All values below are estimates from a machine-learned model of what the named method would give, not calculations or measurements. Some random noise has been added.

System: a film of Ni(001) on TiN(001) (rock salt structure) with 3.7 C atoms per square nanometre at the interface (remark: not checked against measurements); functional: ML-r2SCAN; film-substrate work of separation (including relaxation, with the impurity remaining on the surface where it is more stable): about 1.3 J/m².
For a system consisting of Ag(111)/C-terminated WC(0001) (tungsten carbide structure) with B at a coverage of 0.43 ML between film and substrate (remark: this method has passed no lab check, and failed one on pairs that react), the ML-r2SCAN+rVV10 relaxed separation energy per unit area is about 1.5 J/m².
With the ML-r2SCAN+rVV10 functional, the work of separation (relaxed, with the impurity staying on whichever surface gives the lower energy) for the Pt(001)/IrO<sub>2</sub>(110) (rutile structure) interface with 1.3e15 B atoms per square centimetre (remark: this method has passed no lab check, and failed one on pairs that react) works out to 3.5 J/m².
The relaxed separation work for the Ni(001)-on-N-terminated TaN(11-21) (ε-TaN structure) interface carrying 1.9e14 atoms/cm² of Zr (remark: not checked against measurements), according to ML-r2SCAN, is 3.5 J/m².
With the ML-r2SCAN functional, the work of separation for TiN(001) on LiTaO<sub>3</sub>(11-20) (lithium niobate structure) with Mg at a coverage of 0.22 ML where the two meet (remark: not checked against measurements) works out to 0.75 J/m².
The relaxed film-substrate work of separation for an interface holding F impurities at 1.3e15 cm⁻² between Co(0001) and YOF(0001) (rhombohedral oxyfluoride structure) (remark: not checked against measurements), according to ML-r2SCAN, is 0.2 J/m².
